These calculated values have been blurred a little, so none is exact.

Based on approximate r2SCAN+rVV10 with HSE06 band edges, the ΔE_v (HgCdTe2 relative to SrMg2Bi2) for the P-4m2 HgCdTe2(001) [zincblende (100)]/P-3m1 SrMg2Bi2(10-11) heterojunction is estimated at -1.0 eV.
In the approximate r2SCAN meta-GGA description of zinc substituted for germanium or silicon at the interface of Ge grown on Si(001) (at a coverage of 0.84 × 10¹⁴ atoms cm⁻²), the interfacial segregation energy (Si bulk reference) is about -0.9 eV.
Approximate r2SCAN (VASP, relaxed) predicts the change in electron Schottky barrier height for interstitial Se in the amorphous film of an a-Ti0.62(Si,Ge)0.38/Si0.5Ge0.5 contact (site 1, 1 Ti, 4 Ge and 1 Si neighbors, sample 1) to be about -0.1 eV.
System: I4/mmm Pt2Si(112) on Pm-3m ScRh3(110); functional: approximate r2SCAN+rVV10; work of separation (WoS): about 4.07 J/m².
The approximate r2SCAN meta-GGA prediction for the (0/−1) thermodynamic transition level above the valence band edge of a nearest-neighbor C_N–v_N pair in c-BN (remark: C_N–v_N can rearrange into a lower defect) is about 4.7 eV.
When P63/mmc erbium(0001) with a P6/mmm ytterbium disilicide (11-20) overlayer is treated with approximate r2SCAN+rVV10, the work of separation (WoS) is 2.25 J/m².
Property: binding energy of the complex for E_F at the CBM (isolated defects minus complex); system: a nearest-neighbor Be_Ga–F_O pair in beta-Ga2O3 (C2/m); approximate HSE06 hybrid DFT value: 1.3 eV.
With exchange and correlation described by approximate HSE06 hybrid DFT, the binding energy of the complex for neutral pair from neutral constituents (isolated defects minus complex) for a nearest-neighbor C_Si–Cr_i pair in diamond cubic Si (Fd-3m) is 0.7 eV.
[approximate r2SCAN+rVV10 with HSE06 band edges] The ΔE_v (HfSSe relative to Mo0.5W0.5S2) for 1L-MoxW1−xS2 (x = 0.5)/1L-HfSSe (remark: this method failed a lab check: barrier for holes) is 0.17 eV.
Checked the approximate PBE0 binding energy of the complex for (Li_Al–Sc_Al)× from Li_Al× + Sc_Al× (isolated defects minus complex) for Li on Al's site next to Sc on Al's site in wurtzite AlN (P63mc) and got about 0.2 eV.
The approximate r2SCAN (VASP, relaxed, k points: 4, spin orbit: False) number for the E_seg (bulk → site) of sample 11 of the contact of amorphous Ti0.50Si0.50 on silicon with Si replaced by Ga at plane 4, site 1 (4 Si neighbours) is about -0.7 eV.
What does approximate r2SCAN with HSE06 band edges give for the Schottky barrier Φ_p of a crystalline AgRh/hafnium oxide stack (remark: a learned potential made the glass; doubtful)? 3.12 eV.
Our approximate r2SCAN meta-GGA estimate of the interfacial segregation energy (Si bulk reference) for Ga in place of Ge or Si at the interface of Si on Si0.75Ge0.25(001) (1.66×10¹⁴ per cm²) (remark: the alloy is an ordered stand-in) is -0.13 eV.
What does approximate HSE06 + SOC give for the change in electron Schottky barrier height of Se substituting for Si in the film (site 1, 2 Ti and 4 Si neighbors) of the amorphous Ti0.50Si0.50/Si contact (wide sample 4)? about 0.06 eV.
For reference, the approximate r2SCAN (VASP, relaxed) change in electron Schottky barrier height for the As_Si point defect with 4 Ti, 2 Ge and 1 Si neighbours in amorphous Ti0.50(Si,Ge)0.50 at its contact with the Si0.5Ge0.5 substrate (site 2 of sample 21) is about 0.11 eV.
